Machine-learning estimates, not calculations

Formula  Functional  Remark  W_sep [J m⁻²]
tetragonal Hf₂Ge(112)/L21 Co₂FeAl(111)  surrogate r²SCAN+rVV10  -  4.11
monoclinic AlGa₃N₄(010) [wurtzite (11-20)]/wurtzite-derived Zn₂PN₃(100)  surrogate r²SCAN+rVV10  -  3.81
hexagonal LaGa₂(0001)/TiSi₂(010) (Fddd)  surrogate r²SCAN+rVV10  -  2.4
rhombohedral Sb(0001)/α-Cr₂O₃(0001)  surrogate r²SCAN+rVV10  this method failed a lab check: work of separation  0.76
cubic CoSi₂(110)/orthorhombic CaTiO₃(100)  surrogate r²SCAN+rVV10  this method failed a lab check: work of separation  1.86
cubic LiZn(111)/cubic VH₂(110)  surrogate r²SCAN+rVV10  -  1.67
Fm-3m Ac(111) on R-3m Bi(01-12)  surrogate r²SCAN+rVV10  -  1.8
monoclinic Y₂SiO₅(101̄)/orthorhombic KO(010)  surrogate r²SCAN+rVV10  -  1.01
hexagonal Ru(0001)/cubic CsHgF₃(100)  surrogate r²SCAN+rVV10  this method failed a lab check: work of separation  2.01
rhombohedral PtTe(0001)/hexagonal NbSe₂(0001)  surrogate r²SCAN+rVV10  -  0.44
TiAl(101) on LaPO4(001) (monazite structure)  surrogate r²SCAN+rVV10  this method failed a lab check: a work of adhesion's change between two substrates  1.15
tetragonal PdHg(101)/monoclinic NiPS₃(001)  surrogate r²SCAN+rVV10  this method failed a lab check: work of separation  0.69
tetragonal TaO₂(110)/orthorhombic CaH₂(001)  surrogate r²SCAN+rVV10  this method failed a lab check: work of separation  1.09
W(110)/TaSi₂(0001)  surrogate r²SCAN+rVV10  this method has passed no lab check, and failed one on pairs that react  5.1
Ag(001)/PtCoO₂(112̄0)  surrogate r²SCAN+rVV10  this method has passed no lab check, and failed one on pairs that react  1.79
TaN(112̄0) (P6̄m2)/fcc Pd(111)  surrogate r²SCAN+rVV10  -  4.22